Estimates, from a fitted model

# ML-estimated atomic volume [Å³]
Nb10S40Cl3: 22.9
W3Dy2H2Ge2O17: 11.68
Rb2LiScI6: 39.3
F-43m KFe2Ga3O8: 12.51
TiP2H2CO6: 12.10
YSr2TeO6: 13.99
YLiSe2O8: 12.27
Cr4Ti2Si5: 12.90
YbNdS2H5O8N: 10.84
Ag4P6H4PbO2: 16.49
Cd3As2S8: 23.6
InAg1.75Sb5.4625As0.2875Se11: 26.2
Sc2Ca3SeO9: 11.82
MnTa2F12: 14.60
Nb2Gd3N6: 13.85
YKO2: 15.93
SnK2H10O8: 9.99
H2PbC2O5: 11.26
AlPH4NO4F: 8.92
Ga3DyS6: 21.5
Nd1.07Ca3.93Ge4: 25.8
Yb2NiB2Pb: 16.70
C14Cl2H16PdSe2: 11.54
In4Cd3Ba6Te15: 35.1
Cs6TiTl2N6O21: 17.76
Sr5AlH5Cl3O: 18.76
In7P10: 22.7
Si2As3Ru2: 16.23
Lu2YbClO4: 15.08
Te8H8Cu2F6N4Nb: 16.52
PdRb2Cl4I2: 31.4
Ti3CeN5 (P212121, no. 19): 11.25